Estimated by a model fitted to DFT

{"compound": "Fe3O4 (110)/LaSn3 (110) interface", "method": "surrogate r2SCAN+rVV10", "ideal work of separation [J/m^2]": 1.4}
{"compound": "V3B4 (110)/CsBr (100) interface", "method": "surrogate r2SCAN+rVV10", "remark": "this method failed a lab check: work of separation", "ideal work of separation [J/m^2]": 0.5}
{"compound": "Pm-3m Cu3Au(110) on R-3m RbLuO2(10-14)", "method": "surrogate r2SCAN+rVV10", "remark": "this method failed a lab check: work of separation", "ideal work of separation [J/m^2]": 1.1}
{"compound": "SrMg (100)/Al (110) interface", "method": "surrogate r2SCAN+rVV10", "ideal work of separation [J/m^2]": 1.9}
{"compound": "HfN (100)/NbIr (110) interface", "method": "surrogate r2SCAN+rVV10", "ideal work of separation [J/m^2]": 3.4}
{"compound": "ThGe (100)/PbClF (001) interface", "method": "surrogate r2SCAN+rVV10", "remark": "this method failed a lab check: work of separation", "ideal work of separation [J/m^2]": 0.9}
{"compound": "SiSe2 (110)/MgAl2O4 (100) interface", "method": "surrogate r2SCAN+rVV10", "ideal work of separation [J/m^2]": 0.3}
{"compound": "Ba3SiO5 (110)/K2Se3 (010) interface", "method": "surrogate r2SCAN+rVV10", "ideal work of separation [J/m^2]": 0.9}
{"compound": "Pd(111) on CoSi(001) (FeSi structure)", "method": "surrogate r2SCAN+rVV10", "remark": "this method has passed no lab check, and failed one on pairs that react", "ideal work of separation [J/m^2]": 3.8}
{"compound": "Ta5Si3 (101)/MgPdF6 (01-12) interface", "method": "surrogate r2SCAN+rVV10", "remark": "this method failed a lab check: work of separation", "ideal work of separation [J/m^2]": 4.5}
{"compound": "Pt2Si (100)/Ir3Si (001) interface", "method": "surrogate r2SCAN+rVV10", "ideal work of separation [J/m^2]": 4}
{"compound": "HfSi2 (021)/MnPd (110) interface", "method": "surrogate r2SCAN+rVV10", "ideal work of separation [J/m^2]": 3.2}
{"compound": "RuB2 (100)/CuBSe2 (103) interface", "method": "surrogate r2SCAN+rVV10", "remark": "this method failed a lab check: work of separation", "ideal work of separation [J/m^2]": 1.5}
{"compound": "CuInS2 (110)/ZnSiAs2 (110) interface", "method": "surrogate r2SCAN+rVV10", "ideal work of separation [J/m^2]": 1.5}
{"compound": "Fe4N (100)/YB2 (11-20) interface", "method": "surrogate r2SCAN+rVV10", "ideal work of separation [J/m^2]": 3.9}
{"compound": "LiZn (111)/ZnAs (001) interface", "method": "surrogate r2SCAN+rVV10", "remark": "this method failed a lab check: work of separation", "ideal work of separation [J/m^2]": 1.3}
{"compound": "TiN (100)/Y2C3 (100) interface", "method": "surrogate r2SCAN+rVV10", "ideal work of separation [J/m^2]": 1.6}
{"compound": "MgPd (110)/TiRe (110) interface", "method": "surrogate r2SCAN+rVV10", "ideal work of separation [J/m^2]": 4}
{"compound": "NdSe (100)/BiGaO3 (001) interface", "method": "surrogate r2SCAN+rVV10", "remark": "this method failed a lab check: work of separation", "ideal work of separation [J/m^2]": 1.4}
{"compound": "Ni(001) on LiCl(001) (rock salt structure)", "method": "surrogate r2SCAN+rVV10", "remark": "this method failed a lab check: a work of adhesion's change between two substrates", "ideal work of separation [J/m^2]": 0.6}
{"compound": "Pm-3m TmTl(111) on Pm-3m Ti3AlN(111)", "method": "surrogate r2SCAN+rVV10", "ideal work of separation [J/m^2]": 2.7}
{"compound": "NbSi2 (10-10)/Ta2Ni (101) interface", "method": "surrogate r2SCAN+rVV10", "ideal work of separation [J/m^2]": 5}
{"compound": "Zn (0001) on BaO-terminated BaTiO3 (001)", "method": "surrogate r2SCAN+rVV10", "remark": "this method failed a lab check: a work of adhesion's change between two substrates", "ideal work of separation [J/m^2]": 0.6}
{"compound": "Na3OCl (110)/KErTe2 (10-14) interface", "method": "surrogate r2SCAN+rVV10", "ideal work of separation [J/m^2]": 0.7}
{"compound": "NaF (100)/BeO (10-10) interface", "method": "surrogate r2SCAN+rVV10", "ideal work of separation [J/m^2]": 0.6}
{"compound": "HoRh (110)/Si3Ge (112) [diamond structure (110)] interface", "method": "surrogate r2SCAN+rVV10", "remark": "this method failed a lab check: work of separation", "ideal work of separation [J/m^2]": 3}
{"compound": "K (100)/LaS (100) interface", "method": "surrogate r2SCAN+rVV10", "ideal work of separation [J/m^2]": 0.3}
{"compound": "PtSe2 (0001)/NiS (11-20) interface", "method": "surrogate r2SCAN+rVV10", "ideal work of separation [J/m^2]": 0.4}
{"compound": "CuAl2 (110)/hexagonal BN (0001) interface", "method": "surrogate r2SCAN+rVV10", "remark": "this method failed a lab check: work of separation", "ideal work of separation [J/m^2]": 0.5}
{"compound": "Be (0001)/SrZnF4 (001) interface", "method": "surrogate r2SCAN+rVV10", "remark": "this method failed a lab check: work of separation", "ideal work of separation [J/m^2]": 0.7}
{"compound": "Y6WO12 (11-20)/CrN (100) interface", "method": "surrogate r2SCAN+rVV10", "ideal work of separation [J/m^2]": 1.2}
{"compound": "PaN (100)/Nb3Au (100) interface", "method": "surrogate r2SCAN+rVV10", "ideal work of separation [J/m^2]": 2.7}